Estimates for ideal, clean interfaces

orthorhombic V3B4(001) with a tetragonal W2B(211) overlayer was studied in ML-estimated r²SCAN+rVV10, where its work of separation equals 5.3 J/m². Within ML-estimated r²SCAN+rVV10, cubic ScPd3(100) with a tetragonal ZrSiS(001) overlayer is found to have a work of separation of 1.91 J/m². Within ML-estimated r²SCAN+rVV10, cubic MgO(100) with a cubic ZnRh2O4(110) overlayer is found to have a work of separation of 1.33 J/m². Within ML-estimated r²SCAN+rVV10, trigonal MgO2H2(0001) with a cubic Rh(100) overlayer (remark: this method failed a lab check: work of separation) is found to have a work of separation of 0.59 J/m².